# Properties predicted by machine learning for materials that may not exist (not calculations)

When I4/mmm Gd2BiO2(001) on P63/mmc MoTe2(0001) is calculated with ML-r2SCAN+rVV10 (remark: this method failed a lab check), the interfacial work of separation is 1.31 J/m². We ran ML-r2SCAN+rVV10 on melt-quenched amorphous W0.48Al0.26Hf0.26Ox (remark: a learned potential made the glass) and found that its Young modulus is 60 GPa. We ran ML-DFT (r2SCAN) on PtTe on GaN(000-1) and found that its interfacial energy is 1.36 J/m². When BaBi2S4 in R-3m is calculated with ML-r2SCAN+rVV10, the bulk elastic modulus is 37.9 GPa. We ran ML-DFT (r2SCAN) on amorphous Y53Nb47 oxide (remark: a learned potential made the glass) and found that its ε(0) is 21.4. When ScAg deposited on 4H-SiC (0001) is calculated with ML-DFT (r2SCAN), the interfacial energy is 1.13 J/m². When TiAl (101)/WSi2 (101) is calculated with ML-r2SCAN+rVV10 (remark: this method failed a lab check), the interfacial work of separation is 3.60 J/m². When amorphous Mg78Ta22 oxide is calculated with ML-r2SCAN+rVV10 (remark: a learned potential made the glass), the ρ is 4.92 g/cm³. When the (100) MoO5W surface in P-1 is calculated with ML-DFT (r2SCAN), the E_surf is 0.91 J/m². We ran an ML model of a dielectric-dependent hybrid + spin-orbit coupling on the junction between KTaO3 and K0.5Ag0.5NbO3 on a (001) SrSn0.25Ti0.75O3 substrate (remark: this method failed a lab check) and found that its valence band offset ΔEv (positive if lower in K0.5Ag0.5NbO3) is -0.65 eV. We ran an ML model of a learned potential on melt-quenched amorphous aluminum silicon strontium oxynitride (Al0.49Si0.4Sr0.11O1.301N0.23) and found that its ρ is 2.93 g/cm³. When Nb7Si4V in P4/mmm is calculated with ML-DFT (r2SCAN), the G-modulus is 108 GPa. We ran ML-DFT (r2SCAN) on the (001) Ca2GaSi surface in P21/m and found that its work function Φ is 2.25 eV. When As4Cu6P15Sc3Ti12 in P-3c1 is calculated with ML-r2SCAN+rVV10, the predicted band-gap energy is 0.00 eV. We ran ML-r2SCAN+rVV10 with HSE06 band edges on F-43m GaSb(110) on P-3m1 BaMg2Sb2(0001) and found that its valence band offset ΔEv (positive if lower in BaMg2Sb2) is 0.39 eV. We ran ML-DFT (r2SCAN) on the (10-17) La3Mg2Pd surface in R-3m and found that its work function Φ is 2.92 eV. When melt-quenched amorphous phosphorus-selenium (30 at.% P and 70 at.% Se) is calculated with ML-r2SCAN+rVV10 (remark: a learned potential made the glass), the formation energy is 0.02 eV/atom. When Si0.25Ge0.75/In0.5Al0.5P on GaAs0.25P0.75(110) is calculated with ML-HSE06 + spin-orbit coupling (remark: this method failed a lab check), the conduction band offset ΔEc (positive if lower in Si0.25Ge0.75) is -0.09 eV. We ran ML-DFT (PBEsol) on ordered Zr0.25Ti0.75N in Cmmm and found that its resistivity ρ at 300 K is 17.2 uOhm cm. We ran ML-r2SCAN with HSE06 band edges on a magnesium-for-aluminum substitution (Mg_Al) in AlBCaO4 in Ccc2 (at the chemical potential limit most favorable to the defect) (remark: further charges may be stable) and found that its formation energy with the Fermi level at midgap is 1.28 eV. When the junction between LaScO3 and Ba0.5Sr0.5TiO3 on a (001) PbSnO3 substrate is calculated with an ML model of a dielectric-dependent hybrid + spin-orbit coupling (remark: this method failed a lab check), the conduction band offset ΔEc (positive if lower in LaScO3) is -2.64 eV. When amorphous Ge30Ta12S32Se26 is calculated with ML-hybrid DFT (HSE06) (remark: a learned potential made the glass), the predicted E_gap (excl. tail states) is 2.20 eV. We ran ML-r2SCAN and HSE06 on BaCuF2O3Si in Pbcm and found that its static dielectric constant is 9.4. When interstitial F in BaSbF7 in Pa-3 is calculated with ML-hybrid DFT (HSE06) (remark: further charges may be stable), the (0/-) level relative to the valence band maximum is 2.54 eV. When the junction between ZnCdSe (Zn fraction 0.5) and In0.0625Ga0.9375As0.6875Sb0.3125 on a (001) InP substrate is calculated with ML-HSE06 + spin-orbit coupling (remark: this method failed a lab check), the conduction band offset ΔEc (positive if lower in Zn0.5Cd0.5Se) is 0.05 eV. When Cs2Sb4S7 in P21/c is calculated with ML-r2SCAN+rVV10, the E_f is -0.69 eV/atom. We ran ML-DFT (r2SCAN) on Ta-doped Au at 900 K and found that its Gibbs energy of GB segregation is -0.15 eV. When amorphous La61Fe23Hf16 oxide is calculated with ML-r2SCAN+rVV10 (remark: a learned potential made the glass), the ρ is 6.59 g/cm³. We ran ML-hybrid DFT (HSE06) on the (101) Ba5Bi2OTe surface in P4/mmm (from the bulk band edges) and found that its valence band maximum below the vacuum level is 2.64 eV. We ran ML-DFT (r2SCAN) on the (10-10) Fe3Ru surface in P63/mmc and found that its work function Φ is 4.58 eV. We ran ML-r2SCAN+rVV10 on Fm-3m NaI(100) on Aem2 Bi2TeO5(100) (remark: this method failed a lab check) and found that its interfacial work of separation is 0.33 J/m². When melt-quenched amorphous Ga–Ge–Te (66 at.% Ga, 26 at.% Ge and 8 at.% Te) is calculated with ML-hybrid DFT (HSE06) (remark: a learned potential made the glass), the predicted E_gap (excl. tail states) is 1.70 eV.